Rough figures, taken from calculations and perturbed at random

Q: What does approximate HSE06 give for a nearest-neighbor Mg<sub>Si</sub>–N<sub>C</sub> pair in 4H-SiC [P6<sub>3</sub>mc]?
A: The binding energy (positive if they attract) (between neutral defects) is 4 eV.

Task: estimate the approximate HSE06 result for vacancy-mediated In diffusion on the C sublattice in C [Fd-3m] (diamond-cubic, doubly negative, unpaired electrons: 1) (remark: r2SCAN's barrier changed by -0.86 eV from the smaller supercell to the larger, so it may not be converged in the cell's size).
Answer: migration barrier (in all three dimensions) 10.35 eV

Task: estimate the approximate r²SCAN result for vacancy-mediated Mg diffusion on the Ti sublattice in TiO<sub>2</sub> [I4<sub>1</sub>/amd] (anatase, net charge -6) (remark: The guest and the vacancy have formal charges of one sign, so they may repel, and be kept together only by the definition).
Answer: migration barrier (along [0 1 0]) 1.76 eV

Task: estimate the approximate HSE06 result for Sr on Hf's site next to Ta on Hf's site in monoclinic HfO2 [P21/c] (remark: the host may rearrange around Sr_Hf–Ta_Hf(+2); the host may rearrange around Sr_Hf–Ta_Hf(+1)).
Answer: transition level below conduction band (+2/+1) 5.61 eV

Task: estimate the approximate HSE06 result for a nearest-neighbor Au<sub>Si</sub>–O<sub>i</sub> pair in Si-I.
Answer: transition level above valence band (+1/0) 0.13 eV

Q: What does approximate HSE06 give for a nearest-neighbor In<sub>Ga</sub>–Ga<sub>i</sub> pair in monoclinic Ga<sub>2</sub>O<sub>3</sub>?
A: The binding energy (positive if they attract) (Fermi level at the host's own trapped hole's level) is -0.15 eV.

Q: What does approximate r²SCAN give for Ga migration by the interstitial mechanism in AlAs [F-43m] (zinc-blende, charge +1)?
A: The migration barrier (in all three dimensions) is 1.19 eV.

Task: estimate the approximate HSE06 result for a nearest-neighbor C<sub>O</sub>–Hf<sub>Al</sub> pair in α-Al<sub>2</sub>O<sub>3</sub> [R-3c] (remark: C_O–Hf_Al(+7) may not be converged; the host may rearrange around C_O–Hf_Al(+7); C_O(+6) may not be converged).
Answer: binding energy (positive if they attract) (C_O(+6) + Hf_Al(+1) → C_O–Hf_Al(+7)) -2.08 eV